Output of a DFT surrogate for known or invented materials (not simulated directly):

When Y₆ScN₂F₁₅ (P3m1) is calculated with ML-r2SCAN, the dE_g/dP is 13 meV/GPa.
When RbMnHfF₇ (P-3m1) is calculated with ML-r2SCAN+U, the dE_g/dP is -33 meV/GPa.
We ran ML-r2SCAN+rVV10 on Rb₂OsCl₆ (I4/mmm) and found that its dE_g/dP is -42 meV/GPa.
We ran ML-r2SCAN+rVV10 on KAc2AsTe2 (P-3m1) and found that its dE_g/dP is -62 meV/GPa.
We ran ML-r2SCAN+U on Ga₈O₉ (P-1) and found that its dE_g/dP is 18 meV/GPa.
We ran ML-r2SCAN+U on GaCoMoO₆ (P-31c) and found that its dE_g/dP is 1 meV/GPa.
We ran ML-r2SCAN+U on ZnNiSnO₄ (P4₁22) and found that its dE_g/dP is 20 meV/GPa.
We ran ML-r2SCAN on K2ScSi4O10F (I4/m) and found that its dE_g/dP is 42 meV/GPa.
We ran ML-r2SCAN on Ca₆YGe₃SbO₁₆ (P31m) and found that its dE_g/dP is 50 meV/GPa.
When KNbH₈C₇S₂O (P-1) is calculated with ML-r2SCAN+rVV10, the dE_g/dP is -53 meV/GPa.
When Sr2GaSbTe4 (P-1) is calculated with ML-r2SCAN+rVV10, the dE_g/dP is -27 meV/GPa.
When Bi₃SbSe₆ (P2₁/m) is calculated with ML-r2SCAN, the dE_g/dP is 37 meV/GPa.
When Mn7Sn5BiS18 (Cm) is calculated with ML-r2SCAN+rVV10, the dE_g/dP is -50 meV/GPa.
When GeV₄O₁₂ (C2/c) is calculated with ML-r2SCAN, the dE_g/dP is 13 meV/GPa.
When Sm₂S₃ (Pnma) is calculated with ML-r2SCAN+rVV10 (remark: 4f levels left out), the dE_g/dP is -35 meV/GPa.
When Cs₂Se (P6₃/mmc) is calculated with ML-r2SCAN+rVV10, the dE_g/dP is 146 meV/GPa.
We ran ML-r2SCAN on BaSnF₆ (Cmme) and found that its dE_g/dP is 38 meV/GPa.
We ran ML-r2SCAN+rVV10 on Se₂SN₂ (R-3m) and found that its dE_g/dP is -39 meV/GPa.
When MgIn6As4Se4 (F-43m) is calculated with ML-r2SCAN+rVV10, the dE_g/dP is 75 meV/GPa.
When MoO₂F₂ (Cmcm) is calculated with ML-r2SCAN+rVV10, the dE_g/dP is -46 meV/GPa.
When RaZrV₂O₈ (C2/m) is calculated with ML-r2SCAN, the dE_g/dP is 19 meV/GPa.
We ran ML-r2SCAN+U on Ni₂B₃V(AsO₄)₆ (R3) and found that its dE_g/dP is -7 meV/GPa.
We ran ML-r2SCAN on ZnSc₂GaZrN₅ (P3m1) and found that its dE_g/dP is -4 meV/GPa.
When InAl₂TiO₆ (Pbcn) is calculated with ML-r2SCAN+U, the dE_g/dP is 3 meV/GPa.